Estimated by a model fitted to DFT

Calculations on As on Hf's site next to Mg on Hf's site in monoclinic HfO2 [P21/c] with ML-predicted hybrid DFT (HSE06) (remark: shallow levels aren't counted) yield a (3-/-) CTL above the VBM of 3.69 eV. Calculations on a pair made of interstitial K and Ti incorporated on the Si sublattice in 4H-SiC with estimated hybrid DFT (HSE06) (remark: shallow levels aren't counted) yield a (0/+) CTL above the VBM of 2.45 eV. Calculations on a pair made of Sn incorporated on the Zn sublattice and Hf incorporated on the Zn sublattice in wurtzite ZnO [P63mc] with ML-hybrid DFT (HSE06) (remark: shallow levels aren't counted) yield a (2+/3+) CTL above the VBM of 1.59 eV. Calculations on a pair made of interstitial Na and Mg incorporated on the Al sublattice in alpha-Al2O3 with estimated hybrid DFT (HSE06) (remark: shallow levels aren't counted) yield a (0/+) CTL above the VBM of 0.37 eV.